Estimates, from a fitted model

For each compound: ML-estimated band gap E_g [eV]; ML-estimated volume per atom [Å³]
Na2In2SiSe0.12S5.88 = 3.3, 24.8
Ba2ZnCa2(SO)2 = 3.4, 21.7
SeO2.97S0.03 = 3.9, 15.09
Cs2Sn0.95Ga0.05I5.97 = 1.2, 44.3
TbTi0.15V0.85O4 = 3.4, 13.47
Nb3I4Cl4 = 0.80, 27.9
EuHAs4O12 = 3.5, 12.77
AgSbIn2S6 = 1.7, 22.7
Na4SnSe3 = 2.0, 26.4
ZnCu1.46Ag0.54GeSe4 = 1.3, 22.4
ZnAl1.2Ga0.8O4 = 5.7, 9.86
Nd1.9Pr0.1S3 = 2.5, 23.5
Ge0.9Fe0.1Te = 0.57, 26.3
GaSb0.97As0.03 = 0.66, 28.3
BiOBr0.1I0.9 = 1.7, 24.2
Sr0.4Ba3.6GeN4 = 1.6, 21.2